However they are worded, all statements below give machine-learned estimates of the named method's results, not calculations or measurements. Some random noise has been added.

Density functional theory with surrogate r²SCAN+rVV10 puts the work of adhesion (energy per area to part the interface into relaxed surfaces, leaving the impurity where the energy is lower) for Rh (111) deposited over an amount of Mg equivalent to 2/3 ML on CaCO3 (10-14) (remark: this method failed a lab check: a work of adhesion's change between two substrates) at about 0.8 J/m².
Entry for Sb (0001) in contact with RuB2 (110) across an interface containing S at a dose of 3.8e14 cm^-2 (remark: this method has passed no lab check, and failed one on pairs that react): surrogate r²SCAN+rVV10 film-substrate work of separation (including relaxation, with the impurity remaining on the surface where it is more stable) = 0.4 J/m².
System: the interface between Ni (001) and TiO2-ended BaTiO3 (001) containing 7.6e14 atoms/cm² of P (remark: not checked against measurements); functional: surrogate DFT (r2SCAN); relaxed work of separation (impurity left on the energetically preferred surface): about 0.5 J/m².
For a system consisting of Zr (0001)/Hf-ended HfB2 (0001) with an amount of B equivalent to 1.00 ML between film and substrate (remark: not checked against measurements), the surrogate DFT (r2SCAN) relaxed work of adhesion is about 5.2 J/m².
With the surrogate hybrid DFT (HSE06) functional, the trap binding energy (last interstitial only, all species neutral, positive if trapped) for Mo at an interstitial site held at a vacancy decorated with four C on adjacent substitutional sites in elemental silicon (Si) works out to about 2.5 eV.
If surrogate hybrid DFT (HSE06) is used for the (Be_Si–Fe_Ge) defect complex in zinc-blende Si0.5Ge0.5 (an ordered alloy), the resulting E_b (neutral defects, positive if bound) is 0.5 eV.
Note on a single Mo interstitial at the a-Ga2O3/Si (001) interface (remark: an idealized interface; a learned potential made the glass): interfacial segregation energy (energy at the preferred interface site, taking the semiconductor interior as zero) with surrogate DFT (r2SCAN) is -0.05 eV.
The binding energy for neutral defects (positive means attraction) obtained with surrogate hybrid DFT (HSE06) for a substitutional aluminum dopant paired with an interstitial molybdenum atom (Al_Ge–Mo_i) in α-germanium is 1.6 eV.
Note on a single Fe interstitial trapped by a complex of one vacancy and four Bi on adjoining lattice sites in diamond-cubic germanium (remark: all defects neutral): incremental interstitial binding energy with surrogate hybrid DFT (HSE06) is 1.1 eV.
We report the surrogate DFT (r2SCAN) separation energy per unit area (after relaxation, impurity kept on the side that minimizes the energy) for the Al (001)/Mo2C (110) boundary decorated with Si at a dose of 1.2e15 cm^-2 (remark: not checked against measurements) as about 1.4 J/m².
Within surrogate r²SCAN+rVV10, the relaxed work of separation for the Sn (100)/4H-type SiC (11-20) interface with 1.1e15 O atoms per square centimetre (remark: this method failed its lab check) comes to 2.44 J/m².
Applied to interstitial Ta at the Zr2Si (relaxed from COD 2310931)/Si (111) interface (remark: an idealized interface), surrogate DFT (r2SCAN) gives the energy of segregation (dopant at the optimal interface site minus dopant in the semiconductor) as -2.5 eV.
If you need the binding energy E<sub>b</sub> (positive means attraction) for neutral pair from neutral constituents for a defect pair of a strontium-for-silicon substitution and a tungsten-for-germanium substitution in zinc-blende Si<sub>0.5</sub>Ge<sub>0.5</sub> (alloy in an ordered configuration), surrogate hybrid DFT (HSE06) gives 2.30 eV.
When Pt at an interstitial site at the boundary between Ge (110) and a film of TaSi2 (remark: an idealized interface) is treated with surrogate DFT (r2SCAN), the dopant segregation energy is about -2.76 eV.
With surrogate DFT (r2SCAN), the segregation energy (minimum dopant energy over interface sites minus its energy within the semiconductor) for an interstitial Nb atom located at the Si (111)/LaB6 boundary (remark: an idealized interface) is about -1.11 eV.
The surrogate hybrid DFT (HSE06) number for the E<sub>bind</sub> (positive means attraction) for neutral pair from neutral constituents of a Mn–C defect pair (Mn<sub>i</sub>–C<sub>i</sub>) in diamond-cubic germanium (Fd-3m) is 2.06 eV.
Applied to a single PN2V defect in diamond-cubic germanium (Fd-3m) (remark: all defects neutral), surrogate hybrid DFT (HSE06) gives the overall binding energy as 4.9 eV.
